Calculated results with some random noise added

[approximate HSE06] Hf0.5Zr0.5O2 in hafnia's polar orthorhombic form, with Hf and Zr in alternate (001) planes, Ti in place of one Hf atom next to Y on the Hf site: binding energy of the pair in charge state -1 = 0.04 eV